Values estimated by a neural network for real and hypothetical materials:

When CsInS2O8 in No. 147 is calculated with ML-r²SCAN, the r2SCAN gap without SOC is 5.05 eV.
When a substitutional P impurity at the Se site in Bi4O4Se3 in No. 38 is calculated with ML-r2SCAN, against HSE06's band edges, the trap depth of the deepest defect level, relative to the nearest band edge is 0.405 eV.
We ran ML-r²SCAN on Pd6GaGe (palladium gallium germanide) in No. 121 and found that its second-order elastic constant C13 is 149 GPa.
We ran ML-r2SCAN+U+rVV10 on orthorhombic SnCaO3 and found that its net magnetic moment μ is 0.000 μB/atom.